{"compound": "RbNb3O8(101) slab", "space_group": "Ibam, #72", "system": "from the bulk band edges", "method": "ML-HSE06", "ionization energy [eV]": 7.64}